Surrogate-model predictions for real and hypothetical materials

Task: estimate the ML-HSE06 with spin–orbit coupling result for In0.875Al0.125As0.1875P0.8125/Zn0.375Cd0.25Mg0.375Se on Hg0.5Cd0.5S(001) (remark: this method failed a lab check).
Answer: valence band step from Zn0.375Cd0.25Mg0.375Se to In0.875Al0.125As0.1875P0.8125 0.76 eV